Estimates from a network trained on simulations for real and hypothetical materials

- BaFeC<sub>2</sub>O<sub>6</sub> (#140): ML-r2SCAN+U and HSE06 static dielectric constant κ 10.0
- Al3In12GaSb16 (P-1), (001) surface, from the bulk band edges: ML-HSE06 hybrid DFT IP 4.72 eV
- Au<sub>2</sub>ZnF<sub>8</sub> (#14), pair of Au_Zn and Zn_Au antisite defects, charge: 0: ML-r2SCAN meta-GGA swap energy ΔE<sub>swap</sub> for two nearby atoms 1.98 eV
- Hf<sub>28.6</sub>Ba<sub>8.9</sub>Al<sub>2.8</sub>O<sub>38.8</sub>N<sub>20.9</sub> glass: ML-r2SCAN+rVV10 (remark: a learned potential made the glass) mass density ρ<sub>m</sub> 8.12 g/cm^3
- Tc<sub>3</sub>Ru gate on amorphous Al<sub>2</sub>O<sub>3</sub>, with 2 interfacial O atoms per nm²: ML-r2SCAN meta-GGA (remark: a learned potential made the glass; this method failed a lab check) effective work function (EWF) 4.53 eV
- Au<sub>8</sub>Pt<sub>2</sub>Bi<sub>3</sub>Sr<sub>10</sub> (#65), (010) face: an ML model of the study of adsorption in HSE06+D4 (starting from r2SCAN's structures) energy of adsorption of hydrogen from D4-corrected HSE06 -0.35 eV
- interface of Zn<sub>0.375</sub>Cd<sub>0.625</sub>S<sub>0.0625</sub>Se<sub>0.9375</sub> with In<sub>0.1875</sub>Al<sub>0.8125</sub>As<sub>0.6875</sub>Sb<sub>0.3125</sub> grown on InP(001): ML-HSE06 + spin-orbit coupling (remark: this method failed a lab check) valence band offset of the first layer with respect to the second layer -0.90 eV
- C<sub>11</sub>H<sub>8</sub>ClN<sub>5</sub>O<sub>7</sub> (#2): ML-r2SCAN+rVV10 shear modulus 6.5 GPa
- germanium-tellurium-selenium glass (18 at.% Ge, 9 at.% Te and 73 at.% Se): ML-r2SCAN+rVV10 (remark: a learned potential made the glass) Young's modulus 13.5 GPa
- B<sub>6</sub>O(0001) on RbHoO<sub>2</sub>(10-14): ML-r2SCAN+rVV10 (remark: this method failed a lab check) ideal work of separation 1.32 J m-2
- amorphous Sb13Si11Se35Te41: ML-r2SCAN+rVV10 (remark: a learned potential made the glass) Young's modulus 16.5 GPa
- zinc aluminate (#227), Cl replacing O: ML-HSE06 hybrid DFT (remark: further charges may be stable) donor level (1+/0) above E<sub>v</sub> 5.89 eV
- PaLiGeS<sub>4</sub> (#74): ML-HSE06 hybrid DFT predicted VBM–CBM gap 1.75 eV
- amorphous Sn51Ga31Al18 oxide: ML-r2SCAN+rVV10 (remark: a learned potential made the glass) formation energy -2.05 eV per atom
- Ti-Si-La-O glass (cation ratio Ti:Si:La = 61:25:14): ML-r2SCAN meta-GGA (remark: a learned potential made the glass) formation energy -3.05 eV per atom
- ML Bi<sub>2</sub>Te<sub>3</sub> contacted by Tl(0001): ML-r2SCAN+rVV10 unrelaxed W<sub>sep</sub> 0.49 J m-2
- Al<sub>2</sub>GeSe<sub>4</sub> (#164), neutral Se vacancy, Se-rich conditions: ML-HSE06 hybrid DFT ΔE<sub>f</sub> 2.53 eV
- amorphous Sn50Zn20Ge16Si14 oxide: ML-r2SCAN+rVV10 (remark: a learned potential made the glass) formation energy -1.87 eV per atom
- Ba2Hf3Ga2SiSb5 (Cmcm): ML-r2SCAN meta-GGA mean linear CTE at 300 K 12.3 ×10⁻⁶ K⁻¹
- Pt<sub>7</sub>Ca<sub>3</sub>Si<sub>2</sub> (#166): ML-r2SCAN meta-GGA compression modulus 148 GPa
- Pt(001) on BeAl<sub>2</sub>O<sub>4</sub>(100): ML-r2SCAN+rVV10 with HSE06 band edges n-SBH 5.72 eV
- Au<sub>2</sub>SrS<sub>4</sub> (#88): ML-r2SCAN meta-GGA electron band mass 1.15 m_0
- InP<sub>3</sub>/AlN(000-1): ML-r2SCAN with HSE06 band edges (remark: this method failed a lab check) n-SBH 2.09 eV
- BaSi4N6 (C2/m), (11-3) surface: ML-r2SCAN meta-GGA IP 5.08 eV